CaPuCl6 (14-50) surface [R-3, #148] / ML-r2SCAN+rVV10 / surface energy 0.3 J/m2